Estimated by a model fitted to DFT

Within ML-predicted r2SCAN+rVV10, TbZn(100) deposited on MoSi2(001) is found to have a work of separation of 3.4 J/m².

Within ML-predicted r2SCAN+rVV10, Li2S(111) deposited on MgO(100) is found to have a work of separation of 0.5 J/m².

Within ML-predicted r2SCAN+rVV10, P63/mmc Hf(0001) on P63/mmc NiSb(10-11) is found to have a work of separation of 3.5 J/m².

Within ML-predicted r2SCAN+rVV10, Ba3SnO(110) deposited on Zr5Te4(100) is found to have a work of separation of 0.5 J/m².

In(101) deposited on Mo3Si(100) was studied in ML-predicted r2SCAN+rVV10, where its work of separation equals 2.8 J/m².

Within ML-predicted r2SCAN+rVV10, R32 Ni3S2(01-12) on I-42d CaGeN2(001) (remark: this method failed a lab check: work of separation) is found to have a work of separation of 2.1 J/m².

Within ML-predicted r2SCAN+rVV10, SrTl(110) deposited on tetragonal MoO2(101) is found to have a work of separation of 1.7 J/m².

Au(110) deposited on Si2CN4(100) was studied in ML-predicted r2SCAN+rVV10 (remark: this method failed a lab check: work of separation), where its work of separation equals 1.1 J/m².

Hf3Ge(100) deposited on BaSb2O6(10-12) was studied in ML-predicted r2SCAN+rVV10 (remark: this method failed a lab check: work of separation), where its work of separation equals 3.7 J/m².

NdSb(100) deposited on InTaO4(010) was studied in ML-predicted r2SCAN+rVV10 (remark: this method failed a lab check: work of separation), where its work of separation equals 1.1 J/m².

Na2O(111) deposited on hexagonal ZnS(0001)B was studied in ML-predicted r2SCAN+rVV10, where its work of separation equals 0.4 J/m².

Ca2AsI(0001) deposited on LiNbO3(11-20) was studied in ML-predicted r2SCAN+rVV10, where its work of separation equals 0.3 J/m².

Within ML-predicted r2SCAN+rVV10, Fm-3m Cu(100) on Fm-3m CsH(100) (remark: this method failed a lab check: work of separation) is found to have a work of separation of 0.8 J/m².

Within ML-predicted r2SCAN+rVV10, bcc W(100) deposited on Sr3BiN(110) (remark: this method failed a lab check: work of separation) is found to have a work of separation of 1.1 J/m².

WSi2(101) deposited on RhTe(10-10) was studied in ML-predicted r2SCAN+rVV10, where its work of separation equals 2 J/m².

Within ML-predicted r2SCAN+rVV10, Nb3B4(001) deposited on SrCaGe(100) (remark: this method failed a lab check: work of separation) is found to have a work of separation of 1.3 J/m².

Within ML-predicted r2SCAN+rVV10, Ti(10-11) deposited on Cr3C2(100) is found to have a work of separation of 5.7 J/m².

SrRuO3(010) deposited on InTe(100) was studied in ML-predicted r2SCAN+rVV10, where its work of separation equals 1.2 J/m².

Within ML-predicted r2SCAN+rVV10, LaCuOSe(102) deposited on GaAs(100) is found to have a work of separation of 0.9 J/m².

Within ML-predicted r2SCAN+rVV10, Pm-3m CsCl(100) on Pnma BaH2(100) is found to have a work of separation of 0.4 J/m².

Within ML-predicted r2SCAN+rVV10, I4/mmm Bi2O2Se(112) on P4mm BaTiO3(100) is found to have a work of separation of 0.8 J/m².

YRh2(111) deposited on V6C5(0001) was studied in ML-predicted r2SCAN+rVV10, where its work of separation equals 4.3 J/m².

Within ML-predicted r2SCAN+rVV10, LuPd(110) deposited on Hf3Ge2(110) is found to have a work of separation of 3.1 J/m².

SrO(100) deposited on Cs2S3(010) was studied in ML-predicted r2SCAN+rVV10, where its work of separation equals 0.3 J/m².